Learned estimates of DFT results for known or invented materials (not first-principles results)

ML-r2SCAN run on ZnInPSe [No. 8] finished: zero point energy = 33.0 meV/atom
ML-r2SCAN run on Mn6V4Cu6GeTe16 [No. 8] finished: zero point energy = 24.5 meV/atom
ML-r²SCAN+rVV10 run on Cs24ScIn7Bi9As7 [No. 2] finished: zero point energy = 14.0 meV/atom
ML-r2SCAN run on TmRu2 [Pc] finished: zero point energy = 25.4 meV/atom